Estimates, from a fitted model

For each compound: ML-estimated thermal conductivity λ [W/m·K]; ML-estimated formation enthalpy [eV/atom]; ML-estimated bulk modulus B [gigapascals]; ML-estimated melting point [K]; ML-estimated highest Γ-point phonon frequency [cm^-1]
NaYSe2 | 3.12, -1.95, 40.9, 1698, 201
Li₃SbSe₄ | 2.07, -0.86, 26.9, 891, 369
orthorhombic AgCsS (space group Pnma) | 0.60, -0.83, 15.8, 916, 294
Cu₂CaSb₂ | 23.7, -0.47, 66, 1190, 198
Na4Ho3Ta3Cr5O29 | 2.38, -2.53, 89, 1403, 978
Sn2BrF3 (space group Cmcm) | 0.94, -1.95, 18.8, 531, 388
MnPdBi (space group F-43m) | 16.7, -0.29, 77, 1070, 178
Mg₀.₁₂SeZn₀.₈₈ | 4.88, -0.93, 62, 1608, 296
BiCoSO | 4.25, -0.77, 75, 1231, 565
orthorhombic MoSnO₄ (space group Pnna) | 7.6, -1.95, 191, 1626, 783
O₂₇PbSe₂Sr₁₁Ti₄ | 1.36, -2.86, 118, 1808, 808
Ho₂Pm₄Ge₂O₁₃ | 2.20, -3.39, 157, 2153, 752
CeOBiTe₂ | 0.71, -1.56, 53, 1371, 349
H₃CSeCl₃ | 1.43, -0.28, 8.6, 293, 2700
Ba₂As₆Te₀.₆₆O₁₀.₃₄ | 1.57, -1.77, 38.1, 1023, 793
PtTmSb | 3.01, -1.27, 128, 2011, 173
Hg₂BaSe₃ | 0.393, -0.96, 35.6, 1078, 202
rhombohedral CuS₂V (space group R-3m) | 1.70, -0.84, 96, 1423, 410
monoclinic RhBr₂.₁I₀.₉ (space group C2/m) | 1.62, -0.51, 21.4, 682, 242
cubic In₀.₄Ga₀.₆Sb (space group F-43m) | 7.5, -0.18, 53, 838, 219
AgErTe₂ | 0.92, -0.99, 46.3, 1354, 156
W₂VRuO₈ | 3.90, -2.02, 199, 1540, 865
TmLiS₂ | 3.18, -2.10, 54, 1856, 322
cubic Cd₀.₉₄Be₀.₀₆Te (space group F-43m) | 2.51, -0.49, 43.0, 1243, 298
Ga₃CeS₆ | 1.22, -1.33, 51, 1452, 410
Rh2CuTe4 | 4.61, -0.39, 85, 1161, 220
MnTa₄S₈ | 4.74, -1.21, 72, 1684, 411
Ca3EuMn6Ag4As8 | 1.61, -0.61, 58, 1338, 253
NbPr₃O₇ | 0.93, -3.53, 120, 2257, 800
KTmS₀.₆Se₁.₄ | 2.54, -2.03, 44.0, 1730, 241
SrFeTe4As2Se | 0.66, -0.50, 36.6, 908, 244
Mn₀.₉₅Pt₀.₀₅As | 6.3, -0.32, 42.2, 1193, 248